README: all listed values are machine-learned estimates of what the stated method would give and should not be cited as calculations or measurements. Some random noise has been added.

For Zr-ended aluminium diboride-type ZrB2(0001) covered first with an amount of P equivalent to 0.38 ML and then with Al3Sc(111) (remark: this method has passed no lab check, and failed one on pairs that react), the relaxed interfacial work of separation expected from surrogate r2SCAN+rVV10 is 2.16 J/m2.
Result for W(110)/V-ended A15-type V3Si(001) with 0.50 ML of N between film and substrate (remark: this method has passed no lab check, and failed one on pairs that react), surrogate r2SCAN+rVV10 level, work of adhesion (energy per area to part the interface into relaxed surfaces, leaving the impurity where the energy is lower): about 4.2 J/m2.
We consider the NiAl(110)-on-YOF(0001) (rhombohedral oxyfluoride structure) interface carrying O at an areal density of 12.1 nm^-2 (remark: not checked against measurements), for which the surrogate r2SCAN interfacial work of separation is 0.23 J/m².
With the surrogate r2SCAN+rVV10 functional, the relaxed interfacial work of separation for the Cd(0001)/FeSi-type CoSi(110) boundary decorated with S at a dose of 3.7e14 cm^-2 (remark: this method has passed no lab check, and failed one on pairs that react) works out to 0.8 J/m2.
Based on surrogate r2SCAN, the relaxed separation work for MnP-type NiGe(111) covered first with 12.3 atoms of F per square nanometre and then with Ag(111) (remark: not checked against measurements) is estimated at 1.0 J/m2.
Method: surrogate r2SCAN; property: relaxed film-substrate work of separation; structure: the Ir(111)/rock salt-type VN(001) interface after the addition of Cl impurities at 8.7e14 cm⁻² (remark: not checked against measurements); value: 0.6 J/m².
With surrogate r2SCAN+rVV10, the work of separation (relaxed separated slabs minus the joined interface, per unit area, with the impurity on its preferred side) for the Sc(0001)/TaN-ended ε-Fe2N-type Ta2N(11-21) interface with 5.9 F atoms per square nanometre (remark: this method has passed no lab check, and failed one on pairs that react) is 2.74 J/m².
Surrogate r2SCAN+rVV10 puts the separation energy per unit area (after relaxation, impurity kept on the side that minimizes the energy) for a layer of Sr(111) on a substrate of Al-ended Ti2AlC(0001) (211 MAX structure) with F at a dose of 5.7e14 cm^-2 sandwiched between them (remark: this method has passed no lab check, and failed one on pairs that react) at about 1.3 J/m².
When an overlayer of Pt(111) on baddeleyite-type HfO2(001) with 4.7 atoms of C per square nanometre at the buried interface (remark: not checked against measurements) is treated with surrogate r2SCAN, the work of separation (relaxed separated slabs minus the joined interface, per unit area, with the impurity on its preferred side) is 0.8 J/m².
The surrogate r2SCAN prediction for the relaxed work of separation (impurity left on the energetically preferred surface) of an overlayer of Nb(110) on Ti-ended 211 MAX-type Ti2AlN(0001) with 6.5 Al atoms per square nanometre at the buried interface (remark: not checked against measurements) is about 3.0 J/m².
The table lists the surrogate r2SCAN relaxed separation work (lower of the values for leaving the impurity on the film or on the substrate) for RuAl(110) on ζ-Fe2N-type Mo2C(111) with H at a dose of 8.2e14 cm^-2 between them (remark: not checked against measurements) as 2.35 J/m2.
